* a-(SiO2)0.639(GeO2)0.314(Al2O3)0.047: ML-r2SCAN+rVV10 (remark: a learned potential made the glass) formation energy -2.59 eV/atom
* Mn3SnGe2Mo6O24 (P3), Ru_O: ML-HSE06 (remark: further charges may be stable) transition level above valence band (0/-1) 1.67 eV
* LiS3O9 (C2): ML-HSE06 predicted band gap 3.97 eV
* amorphous Mo45Ta39Zr16 oxide: ML-r2SCAN+rVV10 (remark: a learned potential made the glass) formation energy -2.78 eV/atom
* Ga2Fe10TeO17 (P2_1): ML-r²SCAN (remark: without LO-TO splitting) top optical phonon 724 cm⁻¹
* Y9Hf6Cu3Sb11 (Fm-3m): ML-r2SCAN+rVV10 energy of formation -0.86 eV per atom
* AgCd2AlTe4 (I-42m): ML-HSE06+D3 predicted band gap 1.86 eV
* Y2Hf3Mn4Fe8Si (P-6m2), (10-11) surface: ML-PBEsol work function 3.65 eV